ML-r2SCAN and r2SCAN+rVV10 gives YBr3 (P63/m, hexagonal) a static relative permittivity of 7.7.
ML-r2SCAN gives Ca6CdO7 (R-3m) an estimated bandgap of 3.62 eV.
ML-r2SCAN+rVV10 with HSE06 band edges predicts that cubic PrH2(111) on tetragonal La2O2Te(103), coincidence cell 4 (remark: this method failed a lab check; 4f levels left out) has an electron barrier height of 0.68 eV.
ML-r2SCAN predicts that a film of Co3Zn on a-Al2O3 (remark: a learned potential made the glass) has an ideal work of separation with unrelaxed surfaces of 1.14 J m⁻².
ML-r2SCAN+rVV10 gives the (001) surface of Sn8Te7S (P-1) an ionisation energy of 4.46 eV.
ML-r2SCAN gives Sr2V3In2Ru2Pt3 (Immm) an average linear thermal expansion coefficient at 300 K of 10.4 ppm/°C.
ML-r2SCAN gives the O-terminated diamond(111)–Ni4B3 interface an interfacial energy σ of -3.29 J m⁻².
ML-r2SCAN with HSE06 band edges gives the Y_Ga defect in ordered Ga1.75Al0.25O3 (P-1, triclinic) (defect formation energy minimized over growth conditions) (remark: further charges may be stable) a defect formation energy at mid-gap of 1.41 eV.
ML-r2SCAN+rVV10 predicts that the PbB2O4 (001) surface (C2/c, monoclinic) has an ionisation energy of 5.72 eV.
ML-HSE06, on the structure from r2SCAN+U predicts that orthorhombic CrYO3 has an electronic dielectric constant of 4.61.
ML-r2SCAN with hybrid band edges predicts that 4H-SiC with an a-Ta0.8B0.2O1.6 overlayer (remark: a learned potential made the glass; this method failed a lab check) has a conduction-band offset ΔEc (Ta0.8B0.2O1.6 relative to 4H-SiC) of 0.30 eV.
ML-r2SCAN predicts that amorphous Al0.37Sr0.36Si0.22Ta0.05Ox (remark: a learned potential made the glass) has a ΔE_form of -3.18 eV atom⁻¹.
ML-r2SCAN predicts that Y3Mg7Cu2 (R-3m) has a plasma energy ħω_p of 3.74 eV.
ML-r2SCAN+rVV10 with HSE06 band edges gives the tetragonal AgGaS2(101)/cubic Ge(111) heterojunction a valence band discontinuity ΔEv (positive if higher in AgGaS2) of -1.44 eV.
ML-r2SCAN+rVV10 predicts that RuTeS (P213, cubic) has a bulk modulus B0 of 150 GPa.
ML-r2SCAN gives Cs2WSiN4 (F-43m) (remark: without LO-TO splitting) a highest-frequency Γ mode without LO–TO splitting of 1096 1/cm.